These calculated values have been blurred a little, so none is exact.

For Cu-vacancy-assisted migration of Cu-site Zr in Cu, the highest TS energy among impurity hops expected from approximate r2SCAN is about 0.28 eV.
In this work, the highest TS energy among impurity hops for S-vacancy-assisted migration of S-site N in bulk 2H-MoS₂ (P6₃/mmc, singly negative, unpaired electrons: 2) at the approximate HSE06 level is 2.8 eV.
Modelling Zn-vacancy-assisted migration of Zn-site Be in zinc blende ZnS (F-43m, doubly negative) with approximate r2SCAN, one finds that the highest TS energy among impurity hops is about 1.95 eV.
Here the highest TS energy among impurity hops for Ta-vacancy-assisted migration of Ta-site Si in bcc Ta (Im-3m) is given by approximate r2SCAN as 0.42 eV.
This section concerns Ca migration by the vacancy mechanism in ZnSe (F-43m, zinc-blende, on Zn's site, paired with a vacancy of Zn, charge -2) (remark: The r2SCAN search in 128 sites also met a path whose top is at only about 1.3 eV), whose highest TS energy among impurity hops in approximate r2SCAN is about 0.69 eV.
